Properties predicted by machine learning for real and hypothetical materials.

We ran ML-r2SCAN+rVV10 with HSE06 band edges on the CaIn₂P₂ (101̄0) [P6₃/mmc]/Na₂PtO₂ (011) [Immm] heterointerface and found that its VBM of the film relative to the substrate is 2.1 eV.
We ran ML-r²SCAN on amorphous Sc₀.₈₃Mg₀.₁₃Si₀.₀₄O₁.₄₆ (remark: a learned potential made the glass) and found that its per-atom formation energy is -3.4 eV per atom.
When the Os₂GdB₂(010) surface in Fddd is calculated with ML-r²SCAN, the surface energy per unit area is 2.3 J m-2.
When SnHf₃ in Pm3̄m is calculated with ML-r2SCAN, quasi-harmonic to first order, the r2SCAN-calculated average linear thermal expansivity at T = 300 K is 9 10⁻⁶/K.